Surrogate-model predictions

Rb2PtS2(001) with a Mn2Au(001) overlayer
functional: ML-r²SCAN+rVV10
remark: this method failed a lab check: work of separation
work of interfacial separation: 0.4 J/m^2

Rh(100) with a TiSe(10-10) overlayer
functional: ML-r²SCAN+rVV10
work of interfacial separation: 3.39 J/m^2

TiO(20-1) with a Co2MnSn(100) overlayer
functional: ML-r²SCAN+rVV10
work of interfacial separation: 3.96 J/m^2

Ta3Al2C(100) with a TiSi2(010) [Cmcm] overlayer
functional: ML-r²SCAN+rVV10
work of interfacial separation: 3.96 J/m^2

t-ZrO2(101) with a MgB2(10-10) overlayer
functional: ML-r²SCAN+rVV10
remark: this method failed a lab check: work of separation
work of interfacial separation: 2.52 J/m^2

AuZn(100) with a NbAs2(001) overlayer
functional: ML-r²SCAN+rVV10
work of interfacial separation: 2.5 J/m^2

Im-3m W(110) on Cmcm TiSi2(021)
functional: ML-r²SCAN+rVV10
work of interfacial separation: 4.32 J/m^2

AgInO2(01-12) with a WSi2(001) overlayer
functional: ML-r²SCAN+rVV10
remark: this method failed a lab check: work of separation
work of interfacial separation: 2.29 J/m^2

FeNi(001) with a Ni3Se2(01-12) overlayer
functional: ML-r²SCAN+rVV10
work of interfacial separation: 2.84 J/m^2

PtS(110) with a hexagonal NbN(10-10) overlayer
functional: ML-r²SCAN+rVV10
remark: this method failed a lab check: work of separation
work of interfacial separation: 1.34 J/m^2

R-3m CuAlO2(01-12) on Pa-3 RuS2(100)
functional: ML-r²SCAN+rVV10
work of interfacial separation: 0.94 J/m^2

Tm2O2S(01-11) with a Ba2ZrO4(110) overlayer
functional: ML-r²SCAN+rVV10
work of interfacial separation: 1.29 J/m^2